Rough figures, taken from calculations and perturbed at random

| crystal | system | theory | fixed-charge binding energy for Sc_Hf(-1) + Si_Hf(-1) → Sc_Hf–Si_Hf(-2) [eV] |
|---|---|---|---|
| monoclinic HfO2 | Sc_Hf-Si_Hf pair | approximate HSE06 | 0.58 |